| Compound | Symmetry | Method | Remark | Result |
|---|---|---|---|---|
| Mn$_{2}$Co$_{2}$Cu$_{6}$NiP$_{6}$ | Cm | ML-r2SCAN+rVV10 | - | size of the spin polarisation at Fermi level 0.3 % |
| Ni(111) deposited on W$_{2}$C(111) | - | ML-r2SCAN+rVV10 | this method failed a lab check | contact angle 53 degrees |
| La$_{2}$Rh$_{2}$Cu$_{15}$ | R$\bar{3}$m | ML-r²SCAN | - | magnetic moment 0.000 μB per atom |
| IrSn$_{3}$ | P4$_{2}$/mnm | ML-r²SCAN | - | cohesive energy with spin-orbit coupling 4.05 eV/atom |
| Mn$_{2}$BiS$_{6}$ | C2/m | ML-r2SCAN+rVV10 | - | Debye temperature of the mean phonon frequency 410 K |
| olivine-type Mg$_{2}$SnSe$_{4}$ | - | ML-r²SCAN | - | mean longitudinal polar phonon 31.5 meV |
| Ag$_{5}$AuAl$_{2}$ | R3m | ML-r²SCAN | - | interband ε2 (1.5 eV) 11.2 |
| W$_{17}$FeSi$_{36}$ | P4/mmm | ML-r²SCAN | - | cohesive energy 6.00 eV/atom |